Machine-learning estimates, not calculations

- tetragonal RbAlF4(001) with a cubic Mo3Si(100) overlayer: ML-predicted r2SCAN+rVV10 (remark: this method failed a lab check: work of separation) ideal work of separation 0.4 J/m^2
- zircon-type TbVO4(100) with a tetragonal CuBSe2(101) overlayer: ML-predicted r2SCAN+rVV10 ideal work of separation 0.6 J/m^2